Machine-learning estimates, not calculations

surrogate HSE06 gives the first-neighbour pair formed by the Zr_Sc substitutional defect and one Ga atom in place of a host Sc atom in cubic Sc2O3 a fixed-charge binding energy (q = +2) of -0.13 eV.

surrogate HSE06 gives the nearest-neighbour configuration of Zr on the Hf sublattice and an extra Be atom between lattice sites in baddeleyite-type HfO2 a neutral complex dissociation energy of 0.11 eV.

estimated HSE06 predicts that the 1NN complex of the As-on-Ga substitution with interstitial Li in zinc-blende GaAs (remark: shallow levels aren't counted) has a ε(+1/-1) − E_V of 1.32 eV.

surrogate HSE06 predicts that Ca on Sn's site next to Sb on Sn's site in rutile SnO2 (P42/mnm) has a reaction energy gain for Ca_Sn(-1) + Sb_Sn(+1) → Ca_Sn–Sb_Sn(0) of 0.73 eV.

estimated HSE06 predicts that a complex of Li in place of one Al atom and Sn substituting for Al in wurtzite AlN (P63mc) has a neutral-state association energy of 4.34 eV.

surrogate r2SCAN gives the -5 state of K_Ga bound to a nearest-neighbour Ga vacancy in β-Ga2O3 a hopping barrier for long-range diffusion of 2.29 eV.

ML-estimated HSE06 predicts that palladium on the silicon site beside substitutional aluminum on the silicon sublattice in silicon has a binding energy of the complex formed via Al_Si(-1) + Pd_Si(0) → Al_Si–Pd_Si(-1) of 0.58 eV.

ML-HSE06 predicts that the In_Ge-Te_Ge pair in diamond-cubic Ge (Fd-3m) has a binding energy (attraction positive) for In_Ge(-1) + Te_Ge(+2) → In_Ge–Te_Ge(+1) of 0.89 eV.

estimated r2SCAN gives the +2 state of Si on interstitial sites in zinc-blende ZnTe an energy barrier for diffusion (excluding formation) of 0.79 eV.

estimated HSE06 gives Re at a Ga site paired with Te on the N site in wurtzite GaN (P63mc) a binding energy (positive if they attract) (Re_Ga(+3) + Te_N(+1) → Re_Ga–Te_N(+4)) of -1.43 eV.

ML-HSE06 gives the Zn_C-V_C pair in diamond (C) a binding energy (positive if they attract) (Zn_C(-2) + v_C(-1) → Zn_C–v_C(-3)) of 5.24 eV.

ML-predicted HSE06 predicts that a complex of an extra, interstitial Cr atom and an O interstitial in Hf0.5Zr0.5O2 in hafnia's polar orthorhombic form, with Hf and Zr in alternate (001) planes (remark: shallow levels aren't counted) has a transition level above valence band (+1/0) of 2.62 eV.

surrogate HSE06 gives vacancy-mediated W_Al (V_Al partner) with charge 0 in Al2O3 (corundum) a kinetic barrier to long-range diffusion of 2.97 eV.

ML-predicted HSE06 predicts that oxygen at a silicon site beside substitutional chlorine on the carbon sublattice in 4H-SiC has a stabilization energy of the pair in Cl_C(+3) + O_Si(0) → Cl_C–O_Si(+3) of 2.7 eV.

ML-estimated HSE06 predicts that the nearest-neighbour pair of La at a site normally held by W and substitutional Sn on the W site in bulk 2H-WSe2 (remark: shallow levels aren't counted) has a transition level for -2/-3 relative to the VBM of 1.27 eV.

ML-DFT-HSE06 predicts that vanadium in an interstitial position adjacent to an O substitutional on N in hexagonal boron nitride (remark: shallow levels aren't counted) has a double donor level (2+/+) above Ev of 2.03 eV.

ML-predicted HSE06 predicts that the nearest-neighbour pair of the Ag_Zn substitutional defect and Be substituting for Zn in wurtzite ZnO has a binding energy (positive if they attract) (Ag_Zn(-1) + Be_Zn(0) → Ag_Zn–Be_Zn(-1)) of 0.2 eV.

surrogate HSE06 predicts that Sb atom at an interstitial site in charge state +3 in Si3N4 (β-phase) has a migration barrier of 0.31 eV.

estimated HSE06 predicts that Nb_int carrying total charge 0 in orthorhombic YF3 has a rate-limiting migration barrier of 1.1 eV.

estimated HSE06 gives an Al atom occupying a Ga site paired with a N atom at an interstitial site in zinc-blende GaP a binding energy of the complex formed via Al_Ga(0) + N_i(-1) → Al_Ga–N_i(-1) of 0.39 eV.

surrogate HSE06 gives a single Mn atom replacing Zn adjacent to N at a site normally held by O in crystalline InGaZnO4, with Ga and Zn ordered in rows (remark: shallow levels aren't counted) an energy of the 0/-1 transition above the valence band top of 2.33 eV.

ML-predicted HSE06 predicts that the nearest-neighbour pair of one N atom in place of a host Sb atom and a single F interstitial in zinc-blende GaSb (F-43m) (remark: shallow levels aren't counted) has a ε(+1/-1) − E_V of 0.17 eV.

ML-HSE06 gives interstitially diffusing Lu [+3] in HfSiO4 (I41/amd) (zircon-type) a kinetic barrier to long-range diffusion of 1.3 eV.

surrogate HSE06 predicts that a vacancy of O next to interstitial Ni in ceria (CeO2) has a stabilization energy of the pair in v_O(+2) + Ni_i(+1) → v_O–Ni_i(+3) of 0.22 eV.